Machine-learning estimates, not calculations

ML-HSE06 predicts that an O substitutional on N neighboring interstitial Co (O_N–Co_i) in h-BN has an E_bind (positive if bound) for neutral pair from neutral constituents of 1.86 eV. ML-estimated HSE06 predicts that a Hf substitutional on Al neighboring interstitial C (Hf_Al–C_i) in aluminum nitride AlN has an E_bind (positive if bound) for (Hf_Al–C_i)^2+ from Hf_Al^+ + C_i^+ of -0.11 eV. ML-estimated HSE06 gives a Si vacancy neighboring interstitial Cr (V_Si–Cr_i) in Si an E_bind (positive if bound) for Fermi level at the valence band maximum of 1.76 eV. ML-HSE06 gives a La substitutional on Hf neighboring the O self-interstitial (La_Hf–O_i) in monoclinic HfO2 (remark: shallow levels aren't counted) a (-/3-) transition level above the valence band of 2.69 eV. ML-HSE06 predicts that Ba on Si's site next to O on Si's site in α-quartz SiO2 [P3221] has an E_bind (positive if bound) for (Ba_Si–O_Si)^- from Ba_Si^- + O_Si^0 of 3 eV. surrogate HSE06 gives Te on N's site next to interstitial N in wurtzite GaN [P63mc] an E_bind (positive if bound) for (Te_N–N_i)^0 from Te_N^+ + N_i^- of 0.55 eV. ML-predicted HSE06 predicts that P on Ga's site next to Y on Ga's site in beta-Ga2O3 [C2/m] (remark: shallow levels aren't counted) has a (2+/0) transition level above the valence band of 3.63 eV. ML-predicted HSE06 predicts that a Ga substitutional on C neighboring a Ga substitutional on Si (Ga_C–Ga_Si) in 4H-CSi has an E_bind (positive if bound) for (Ga_C–Ga_Si)^- from Ga_C^0 + Ga_Si^- of 0.24 eV.